Task: estimate the ML-r2SCAN meta-GGA result for (In,Pr)O_x-inserted amorphous SiO2/HfO2 (inserted cations: 75% In, 25% Pr) (remark: a learned potential made the glass; this method failed a lab check; the HfO2 is largely crystalline).
Answer: threshold shift -0.291 V